Properties predicted by machine learning for real and hypothetical materials

A neutral Si vacancy in CaHfSi2O7 (C2) (Si-rich) was studied in ML-r²SCAN, where its defect formation energy equals 13.92 eV.
Within ML-HSE06+D3, a neutral Te vacancy in CsRbSc6Te10 (P-1) (Te-rich) is found to have a defect formation energy of 3.32 eV.
A Vac$_\text{O}^{0}$ center in thallium tungsten oxide (Tl$_2$WO$_4$) (P-3m1) (O-rich chemical potentials) was studied in ML-r²SCAN, where its defect formation energy equals 4.66 eV.
Within ML-r²SCAN, a neutral Te vacancy in Cu2MnTe3 (Imm2) (Te-rich) is found to have a defect formation energy of 1.93 eV.
Within ML-r²SCAN+rVV10, a neutral P vacancy in PSbS3 (Pnma) (P-rich) is found to have a defect formation energy of 1.06 eV.
Within ML-r²SCAN, a neutral O vacancy in Hf3Zr4TiV4O24 (P-1) (O-rich) is found to have a defect formation energy of 4.51 eV.
A Vac$_\text{Cu}^{0}$ center in hafnium copper carbide (Hf$_7$Cu$_4$C$_4$) (Immm) (Cu-rich chemical potentials) was studied in ML-r²SCAN, where its defect formation energy equals 1.21 eV.
Within ML-r²SCAN+rVV10, a Vac$_\text{Sb}^{0}$ center in SrSb$_2$Te$_4$ (R-3m) (Sb-rich chemical potentials) is found to have a defect formation energy of 1.44 eV.
A neutral S vacancy in Rb4SeS3 (Cmmm) (S-rich) was studied in ML-r²SCAN, where its defect formation energy equals 0.95 eV.
A neutral Al vacancy in Zn6Rh7Al16 (Fm-3m) (Al-rich) was studied in ML-r²SCAN, where its defect formation energy equals 1.39 eV.
Within ML-r²SCAN, a neutral Au vacancy in La7Cu2Rh2Au5 (P-1) (Au-rich) is found to have a defect formation energy of 1.65 eV.
Within ML-r²SCAN+rVV10, a neutral Te vacancy in Sr8Bi3PTe2 (C2) (Te-rich) is found to have a defect formation energy of 4.53 eV.
Within ML-r²SCAN, a Vac$_\text{Tl}^{0}$ center in thallium nickel selenide (TlNi$_2$Se$_2$) (I4/mmm) (Tl-rich chemical potentials) is found to have a defect formation energy of 0.77 eV.
Within ML-r²SCAN, a neutral O vacancy in Mn2FeMoRu2O12 (P2/c) (O-rich) is found to have a defect formation energy of 2.83 eV.
A Vac$_\text{Ba}^{0}$ center in barium telluride (BaTe) (Pnma) (Ba-rich chemical potentials) was studied in ML-r²SCAN+rVV10, where its defect formation energy equals 5.99 eV.
A Vac$_\text{Ta}^{0}$ center in tantalum palladium silicide (TaPdSi) (Pnma) (Ta-rich chemical potentials) was studied in ML-r²SCAN, where its defect formation energy equals 1.81 eV.
Within ML-r²SCAN, a Vac$_\text{Si}^{0}$ center in Ta$_4$SiGe$_3$Ir$_8$ (Cmcm) (Si-rich chemical potentials) is found to have a defect formation energy of 2.15 eV.
Within ML-r²SCAN+rVV10, a Vac$_\text{Cu}^{0}$ center in copper gallium palladium selenide (Cu$_2$Ga$_2$Pd$_3$Se) (C2) (Cu-rich chemical potentials) is found to have a defect formation energy of 0.24 eV.
A Vac$_\text{Ti}^{0}$ center in Ti$_5$SiNi$_3$NO$_4$ (P2/m) (Ti-rich chemical potentials) was studied in ML-r²SCAN, where its defect formation energy equals 2.53 eV.
Within ML-r²SCAN, a neutral Y vacancy in YAl2O4 (C2/c) (Y-rich) is found to have a defect formation energy of 2.52 eV.
A Vac$_\text{Se}^{0}$ center in Zn$_4$Hg$_2$Te$_3$Se$_3$ (P6$_3$/mmc) (Se-rich chemical potentials) was studied in ML-r²SCAN+rVV10, where its defect formation energy equals 2.09 eV.
Within ML-r²SCAN, a Vac$_\text{Ru}^{0}$ center in scandium ruthenium phosphide (ScRuP) (Pnma) (Ru-rich chemical potentials) is found to have a defect formation energy of 1.37 eV.
Within ML-r²SCAN, a neutral O vacancy in Ni4Al5O (P-4m2) (O-rich) is found to have a defect formation energy of 3.47 eV.
A Vac$_\text{Ti}^{0}$ center in Ti$_3$SiC$_2$ MAX phase (Ti-rich chemical potentials) was studied in ML-r²SCAN, where its defect formation energy equals 5.24 eV.